Values estimated by a neural network for known or invented materials (not simulated directly)

NaAuF2 (R-3m) by ML-r²SCAN and HSE06 -> static dielectric constant 4.7
WO2Cl (C2/c) by ML-r²SCAN+U and PBEsol+U -> static dielectric constant 21